Rough figures, taken from calculations and perturbed at random.

Next is C at the O position adjacent to N at the O position (CO–NO) in ordered Hf0.5Zr0.5O2 (#7, ordered alloy) (remark: C_O–N_O(+5) may not be converged; the host may rearrange around C_O(+6); C_O(+6) may not be converged; a level of C_O–N_O may be missing), where approximate HSE puts the binding energy E_b for (C(O)-N(O))⁵⁺ from C(O)⁶⁺ + N(O)⁻ (> 0 is attractive) at about 2.82 eV.
Property: binding energy E_b for (N(O)-Zn(Ga))⁴⁺ from N(O)⁴⁺ + Zn(Ga)⁰ (> 0 is attractive); system: N at the O position adjacent to a Zn-on-Ga antisite (NO–ZnGa) in ZnGaInO4 (#10, ordered alloy) (remark: the host may rearrange around N_O–Zn_Ga(+4); N_O–Zn_Ga(+4) may not be converged; N_O(+4) may not be converged); approximate PBE0 value: 1.86 eV.
The table lists the approximate HSE binding energy E_b for (C(O)-Ga(Al))⁴⁺ from C(O)⁴⁺ + Ga(Al)⁰ (> 0 is attractive) for C on O's site next to Ga on Al's site in alpha-Al2O3 (R-3c) (remark: C_O–Ga_Al(+4) may not be converged; C_O(+4) may not be converged) as about 0.45 eV.
The approximate HSE binding energy E_b for (C(O)-W(In))⁸⁺ from C(O)⁵⁺ + W(In)³⁺ (> 0 is attractive) for C on O's site next to W on In's site in bixbyite In2O3 (Ia-3) (remark: the host may rearrange around C_O–W_In(+8); C_O–W_In(+8) may not be converged; C_O(+5) may not be converged; a level of C_O–W_In may be missing) is about -5.33 eV.
Applied to Sc at the Hf position adjacent to Si at the Hf position (ScHf–SiHf) in ordered Hf0.5Zr0.5O2 (#7, ordered alloy) (remark: some electrons of Sc_Hf–Si_Hf(-3) may be the host's own; some electrons of Si_Hf(-2) may be the host's own), approximate r²SCAN gives the binding energy E_b for (Sc(Hf)-Si(Hf))³⁻ from Sc(Hf)⁻ + Si(Hf)²⁻ (> 0 is attractive) as about -0.11 eV.
For Si at the Hf position adjacent to Y at the Hf position (SiHf–YHf) in monoclinic HfO2 (#14) (remark: some electrons of Si_Hf–Y_Hf(-2) may be the host's own), the binding energy E_b for (Si(Hf)-Y(Hf))²⁻ from Si(Hf)⁻ + Y(Hf)⁻ (> 0 is attractive) expected from approximate PBE0 is 0.2 eV.
For Hf on Ga's site next to S on O's site in β-Ga2O3 (C2/m) (remark: Hf_Ga–S_O(+5) may not be converged; the host may rearrange around Hf_Ga–S_O(+5); S_O(+4) may not be converged; the host may rearrange around S_O(+4)), we find the approximate HSE binding energy E_b for Fermi level at the host's own trapped hole's level (> 0 is attractive) to be about -1.98 eV.
Checked the approximate HSE binding energy E_b for (Sr(Hf)-Ta(Hf))⁶⁻ from Sr(Hf)²⁻ + Ta(Hf)⁴⁻ (> 0 is attractive) for Sr at the Hf position adjacent to Ta at the Hf position (SrHf–TaHf) in HfO2 (#29) (remark: some electrons of Sr_Hf–Ta_Hf(-6) may be the host's own; Sr_Hf–Ta_Hf(-6) may not be converged; some electrons of Ta_Hf(-4) may be the host's own) and got about -0.95 eV.
Entry for Ca at the La position adjacent to N at the O position (CaLa–NO) in rhombohedral AlLaO3: approximate HSE binding energy E_b for (Ca(La)-N(O))²⁺ from Ca(La)⁻ + N(O)³⁺ (> 0 is attractive) = 1.12 eV.
